Estimates, from a fitted model

Columns: ML-estimated elastic stiffness c_12 [gigapascals]; ML-estimated Debye temperature θ_D [K]; ML-estimated atomic volume [Å³ per atom]
Sr3Fe2Ti3O12 | 105 540 12.11
ZnH2 | 19.6 326 11.14
Sr0.8Y0.2 | 12.9 149 50.5
Si0.7Ni3.3 | 172 445 10.82
KNa6Bi3S8 | 17.1 220 24.5
Hf0.9Zr0.1RuSb | 115 270 19.46
Ta0.1071B2Mo0.6579 | 133 775 8.81
Cs2SeBr6 | 10.0 125 34.1
Hg2C4F7 | 11.0 143 15.03
GaB7 | 58 924 8.54
Gd2AlI9 | 9.4 115 41.8
Cu3Al2Ge3O12 | 103 570 10.23
Zr3Tl | 76 268 22.2
Bi0.97Sb0.03 | 25.0 121 34.8
YSbO4 | 80 469 12.62
Au23C6 | 130 155 16.17
LiNi2B2C | 129 528 9.15
SmF10P2 | 11.9 216 15.74
GaO4V | 93 514 11.91
Al0.8Co6.32V0.8448Nb0.0352 | 148 466 11.41
Al2Mg3Ge3O12 | 112 665 9.87
Al0.8Co6.32W0.22Ru0.66 | 153 444 11.69
Tb2Y | 26.2 185 32.2
MgC | 61 696 12.03